Task: estimate the ML-r²SCAN result for SrPdF4 (space group I4/mcm).
Answer: electronic dielectric constant 2.6

Task: estimate the ML-r²SCAN+U and HSE06 result for NiPuF6 (space group R-3).
Answer: electronic dielectric constant 2.4

Task: estimate the ML-HSE06 result for thallium indium tungsten fluoride (TlIn2WF8) (space group C2/m, no. 12).
Answer: electronic dielectric constant 3.8

Q: What does ML-HSE06 give for CdIn2Ga2TeS6 (space group P-1)?
A: The electronic dielectric constant is 5.7.

Task: estimate the ML-r²SCAN result for PbSi2S6 (space group Fdd2).
Answer: ion-clamped dielectric constant (r²SCAN) 5.5

Q: What does ML-r²SCAN give for BiGdGe26Si26 (space group R3m, no. 160)?
A: The ion-clamped dielectric constant (r²SCAN) is 14.

Q: What does ML-r²SCAN+U and HSE06 give for Cl14Co2HgNa4Se2 (space group P21/c, no. 14)?
A: The electronic dielectric constant is 3.3.

Task: estimate the ML-HSE06 result for CsNpO8S2 (space group P21/c, no. 14).
Answer: electronic dielectric constant 2.6

Q: What does ML-r²SCAN give for CaO5SZn (space group Cc, no. 9)?
A: The electronic dielectric constant is 2.8.

Task: estimate the ML-HSE06 result for AgLiMgS8Sn3 (space group Cm, no. 8).
Answer: electronic dielectric constant 6.0

Task: estimate the ML-r²SCAN result for praseodymium tungsten oxide (Pr2W2O9) (space group P21/c, no. 14).
Answer: electronic dielectric constant 4.7

Q: What does ML-r²SCANh give for Ca2TaWO6 (space group P21/c)?
A: The electronic dielectric constant is 5.5.

Task: estimate the ML-r²SCAN result for InAl7Sb8 (space group C2).
Answer: electronic dielectric constant 11

Q: What does ML-r²SCAN give for CsP8Pu4Rb3S28 (space group P-1, no. 2)?
A: The ion-clamped dielectric constant (r²SCAN) is 4.6.

Q: What does ML-r²SCAN give for yttrium chromium sulfide (YCrS4) (space group P-1, no. 2)?
A: The ion-clamped dielectric constant (r²SCAN) is 7.6.

Q: What does ML-HSE06 give for KSeLi·Li2Se (space group P21/c, no. 14)?
A: The electronic dielectric constant is 3.8.

Q: What does ML-r²SCAN+U give for KNbO6Te (space group P312, no. 149)?
A: The electronic dielectric constant is 3.4.

Q: What does ML-HSE06 give for scandium tungsten nitride (ScWN3) (space group R-3m, no. 166)?
A: The electronic dielectric constant is 6.8.

Task: estimate the ML-r²SCAN result for Ag2Hg2NbS8W (space group P212121, no. 19).
Answer: electronic dielectric constant 7.1

Q: What does ML-r²SCAN give for sodium manganese oxide (NaMnO2) (space group C2/c, no. 15)?
A: The electronic dielectric constant is 4.3.

Q: What does ML-HSE06 give for GaInO6Te (space group P-31c, no. 163)?
A: The electronic dielectric constant is 3.8.

Task: estimate the ML-HSE06 result for AmBaLaO5Zn (space group Fmmm, no. 69).
Answer: electronic dielectric constant 4.3

Task: estimate the ML-r²SCANh result for Ag2CaS4Si (space group Pmn21, no. 31).
Answer: electronic dielectric constant 4.9

Task: estimate the ML-HSE06, on the structure from r²SCAN+rVV10 result for CaHf3S6Te (space group C2/m, no. 12).
Answer: electronic contribution to the relative permittivity at the HSE06 level 6.7

Task: estimate the ML-r²SCAN result for CNRb (space group P4/mmm, no. 123).
Answer: ion-clamped dielectric constant (r²SCAN) 2.1

Q: What does ML-r²SCAN+U and HSE06 give for potassium magnesium oxide (K14Mg2O9) (space group P-3, no. 147)?
A: The electronic dielectric constant is 2.7.

Task: estimate the ML-HSEsol result for CdSe (space group P63/mmc).
Answer: electronic dielectric constant 8

Q: What does ML-r²SCAN give for calcium copper sulfide (CaCu2S2) (space group Pnma, no. 62)?
A: The ion-clamped dielectric constant (r²SCAN) is 8.

Q: What does ML-HSE06 give for Bi4SnS7 (space group I213)?
A: The electronic dielectric constant is 12.

Q: What does ML-HSE06 give for aluminum hafnium oxide (Al2Hf2O7) (space group Fd-3m, no. 227)?
A: The electronic dielectric constant is 4.1.

Q: What does ML-HSE06 give for CoFO4Se (space group Imm2, no. 44)?
A: The electronic dielectric constant is 3.6.

Q: What does ML-HSE06 give for La6ScZn2InS14 (space group I41/a)?
A: The electronic dielectric constant is 6.4.